Estimates, from a fitted model

For each compound: ML-estimated Poisson's ratio σ; ML-estimated volume per atom V₀ [Å³]
intermetallic Ti2Nb3 (P4/mbm, no. 127) | 0.39 17.79
TaNdV (Im-3m) | 0.34 21.5
Cs4Fe3Ag2Br15 | 0.31 32.3
EuAu6S8 (europium gold sulfide) | 0.35 21.5
B2Rb2Te7 | 0.28 33.0
corundum-type Co2O3 | 0.28 8.81
CrP2W2 | 0.26 13.67
LiAs3 | 0.27 22.4
Ni5Sb (nickel antimonide) | 0.34 12.21
MgFe2As0.27P1.73 | 0.22 13.35
Ag6PtSiC4 | 0.35 15.61
C7Cs6NaN4 | 0.34 26.5
Mo5P3 (molybdenum phosphide) | 0.29 14.15
DyNiN2 (dysprosium nickel nitride) | 0.27 11.59